Surrogate-model predictions for known or invented materials (not calculations)

Crystal; Space group; Case; Functional; Remark; Result
Ca8PbZn7F32; Cmmm; -; ML-r2SCAN+U; -; shear modulus 34.1 GPa
V3Pt/H-terminated diamond (110) Schottky contact; -; -; ML-r2SCAN with HSE06 band edges; this method failed a lab check; electron barrier 4.77 eV
LaScO3/KTa0.75Sb0.25O3 heterostructure, pseudomorphic on BaSnO3(001); -; -; an ML model of a dielectric-dependent hybrid + spin-orbit coupling; this method failed a lab check; electron barrier from the first layer into the second -2.38 eV
BRhSe4; P2/m; -; ML-r2SCAN+rVV10; -; bulk modulus 47.5 GPa
Ba3CdO4; Imm2; -; ML-r2SCAN meta-GGA; -; static permittivity 16.6
Sr0.5Pb0.5ZrO3/K0.5Ag0.5NbO3 heterostructure, pseudomorphic on K0.5Ag0.5NbO3(001); -; -; an ML model of a dielectric-dependent hybrid + spin-orbit coupling; this method failed a lab check; hole barrier from the first layer into the second 0.65 eV
GaP0.75Sb0.25/GaAs0.4375Sb0.5625 heterostructure, pseudomorphic on InP(001); -; -; ML-HSE06 + spin-orbit coupling; this method failed a lab check; electron barrier from the first layer into the second 0.00 eV
Hf2Cu4Ga3Ge; P-4m2; -; ML-r2SCAN meta-GGA; -; bulk modulus 138 GPa
La3Ga2; R-3; (10-10) surface; ML-r2SCAN meta-GGA; -; work function 2.80 eV
Na5YMo4O16; I41/a; -; ML-r2SCAN meta-GGA; -; shear modulus 24.7 GPa
Sr3Mn3Co4BiTe2O20; P-1; -; ML-r2SCAN+U; without LO-TO splitting; top optical phonon 731 cm-1
Te in Cu at 850 K; -; -; ML-r2SCAN meta-GGA; -; free energy of segregation to grain boundaries -0.92 eV